Neural-network predictions.

WSSe monolayer (Se side down) supported on HfSiS | ML-r²SCAN+rVV10 | ideal work of separation (unrelaxed) 0.30 J/m²
α-In₂Se₃ monolayer (tetrahedral In down) supported on Rh(110) | ML-r²SCAN+rVV10 | ideal work of separation (unrelaxed) 2.82 J/m²
PdSe₂ monolayer supported on Ir(100) | ML-r²SCAN+rVV10 | ideal work of separation (unrelaxed) 3.36 J/m²
ZrNCl monolayer supported on Pb(100) | ML-r²SCAN+rVV10 | ideal work of separation (unrelaxed) 0.28 J/m²
GeS monolayer supported on PtTe₂ | ML-r²SCAN+rVV10 | ideal work of separation (unrelaxed) 0.33 J/m²
α-In₂Se₃ monolayer (tetrahedral In down) supported on IrO₂(110) | ML-r²SCAN+rVV10 | ideal work of separation (unrelaxed) 1.08 J/m²
Bi₂Te₃ monolayer supported on Os(0001) | ML-r²SCAN+rVV10 | ideal work of separation (unrelaxed) 1.92 J/m²
monolayer GeS on Ru(10-10) | ML-r²SCAN+rVV10 | ideal work of separation (unrelaxed) 3.76 J/m²
GaS monolayer supported on Cu(111) | ML-r²SCAN+rVV10 | ideal work of separation (unrelaxed) 0.61 J/m²
GaTe monolayer supported on Ru(11-20) | ML-r²SCAN+rVV10 | ideal work of separation (unrelaxed) 2.28 J/m²
InSe monolayer supported on HfN(100) | ML-r²SCAN+rVV10 | ideal work of separation (unrelaxed) 2.21 J/m²
Sb₂Te₃ monolayer supported on 1T-TaSe₂ | ML-r²SCAN+rVV10 | ideal work of separation (unrelaxed) 0.29 J/m²
SnSe monolayer supported on TiSe₂ | ML-r²SCAN+rVV10 | ideal work of separation (unrelaxed) 0.38 J/m²
arsenene monolayer supported on Au(100) | ML-r²SCAN+rVV10 | ideal work of separation (unrelaxed) 0.96 J/m²
MoS₂ monolayer supported on Ti₂CCl₂ | ML-r²SCAN+rVV10 | ideal work of separation (unrelaxed) 0.30 J/m²
monolayer PtS2 on Sn(100) | ML-r²SCAN+rVV10 | ideal work of separation (unrelaxed) 0.49 J/m²
PdS₂ monolayer supported on Ta(110) | ML-r²SCAN+rVV10 | ideal work of separation (unrelaxed) 6.44 J/m²
SnS₂ monolayer supported on TaC(100) | ML-r²SCAN+rVV10 | ideal work of separation (unrelaxed) 1.32 J/m²
monolayer ZrS3 on Al(100) | ML-r²SCAN+rVV10 | ideal work of separation (unrelaxed) 0.70 J/m²
monolayer SnO on Y(10-10) | ML-r²SCAN+rVV10 | ideal work of separation (unrelaxed) 1.69 J/m²
PdSe₂ monolayer supported on NbC(100) | ML-r²SCAN+rVV10 | ideal work of separation (unrelaxed) 1.24 J/m²
SnO monolayer supported on graphite | ML-r²SCAN+rVV10 | ideal work of separation (unrelaxed) 0.22 J/m²
GaTe monolayer supported on Ru(0001) | ML-r²SCAN+rVV10 | ideal work of separation (unrelaxed) 1.37 J/m²
monolayer WSSe (S side down) on Rh(110) | ML-r²SCAN+rVV10 | ideal work of separation (unrelaxed) 1.63 J/m²
MoSi₂N₄ monolayer supported on Ru(0001) | ML-r²SCAN+rVV10 | ideal work of separation (unrelaxed) 0.50 J/m²
SnO monolayer supported on W(100) | ML-r²SCAN+rVV10 | ideal work of separation (unrelaxed) 2.70 J/m²
BiOCl monolayer supported on ZrSiTe | ML-r²SCAN+rVV10 | ideal work of separation (unrelaxed) 0.20 J/m²
WSe₂ monolayer supported on Ni(100) | ML-r²SCAN+rVV10 | ideal work of separation (unrelaxed) 1.25 J/m²
monolayer GeS on Ir(111) | ML-r²SCAN+rVV10 | ideal work of separation (unrelaxed) 2.16 J/m²
InSe monolayer supported on Os(0001) | ML-r²SCAN+rVV10 | ideal work of separation (unrelaxed) 2.15 J/m²
BiOBr monolayer supported on NiSi₂(110) | ML-r²SCAN+rVV10 | ideal work of separation (unrelaxed) 0.29 J/m²
GaTe monolayer supported on TiTe₂ | ML-r²SCAN+rVV10 | ideal work of separation (unrelaxed) 0.24 J/m²